The ML-estimated atomic volume shown by MgH8Pt4Cl2O2 is 12.40 Å^3.

ML-estimated volume per atom of Al2GeTe3 at 300 K: 31.9 Å³

The ML-estimated mean atomic volume of RuSb0.4Bi1.6 is 23.5 Å³ per atom.

Does anyone have the ML-estimated average atomic volume of Sm2B5Br21 handy?
It's 31.3 Å³ per atom.

NaH6CN2BrO2 features an ML-estimated volume per atom of 12.21 Å³.

We note that GaIn2Be has an ML-estimated mean atomic volume of 20 Å³.

Ru3Mo displays an ML-estimated volume per atom of 14.0 Å³/atom.

The tabulated ML-estimated volume per atom of Li3KSiO4 is 11.14 Å³ per atom.